The numbers that follow are not calculations or measurements: all are machine-learned estimates of what the specified method would give. Some random noise has been added.

The entry for a pair of adjacent defects in SiGe comprising the In-on-Ge substitution and Zr at a site normally held by Ge (remark: all defects neutral) records the ML-predicted HSE06 binding energy as 0.67 eV.
For the pair binding energy (neutral charge states, negative if unbound) of silicon with Li occupying one Si site sitting right next to Ag on a host lattice site, ML-predicted HSE06 yields about 1.7 eV.
The entry for the nearest-neighbour configuration of a single Ru atom replacing Ge and the F-on-Ge substitution in Ge (remark: all defects neutral) records the ML-predicted HSE06 defect-pair binding energy as 1.7 eV.
Within the ML-predicted HSE06 approximation, the binding energy of the added interstitial for the Cu interstitial added to a vacancy with two B on neighbouring lattice sites in Si (remark: all defects neutral) takes the value about 3.32 eV.
In ML-predicted HSE06, the neutral-pair binding energy associated with Cd occupying one Si site paired with a single W atom replacing Si at nearest-neighbour distance in Si (Fd-3m) is 0.0 eV.
Question: For the 1NN complex of substitutional P on the Si site with Li at an interstitial site in SiGe, what is the binding energy (neutral pair relative to its separate neutral parts, positive if bound) in ML-predicted HSE06? Answer: 0.56 eV.
Here the binding energy of the added interstitial for a single S interstitial bound to the In4V complex in germanium (remark: all defects neutral) is given by ML-predicted HSE06 as about 3.96 eV.
For a system consisting of a vacancy decorated with three Mg and one P on adjacent substitutional sites in germanium, the ML-predicted HSE06 total binding energy (energy released on assembling the neutral cluster from isolated neutral defects) is about 4.3 eV.
The entry for a defect pair in Si (Fd-3m) with substitutional Mo next to Nb at an interstitial site records the ML-predicted HSE06 binding energy (energy released when two neutral defects form a neutral pair) as 1.9 eV.
With ML-predicted HSE06, the association energy (energy released on pairing, with all species neutral) for a defect pair in Ge with the vanadium interstitial next to one vanadium atom in place of a host Ge atom is 2.1 eV.
At the ML-predicted HSE06 level, the binding energy (energy released when two neutral defects form a neutral pair) for Nb substituting for Si in the first coordination shell of substitutional F on the Si site in SiGe (F-43m) is 1.88 eV.
Based on ML-predicted HSE06, the trap binding energy (last interstitial only, all species neutral, positive if trapped) for an extra Co atom between lattice sites trapped by a cluster of two Al substituted next to a vacancy in silicon is estimated at 2.60 eV.
ML-predicted HSE06 binding energy (drop in energy from two distant neutral defects to one neutral pair) for Mn at an interstitial site and interstitial Nb on neighbouring sites in SiGe (F-43m): 1.2 eV.
